Estimates, from a fitted model

Columns: ML-estimated polycrystalline Young's modulus [gigapascals]; ML-estimated Debye temperature θ_D [kelvins]
NAs: 107, 350
Ge2In3: 46.9, 180
InCu2AsSe5 [P21]: 48.4, 210
Os2NiSi2 [Cmmm]: 274, 370
Sc0.78Yb1.22Si2O7: 198, 540
F: 8.9, 160
K2RuO3: 55, 290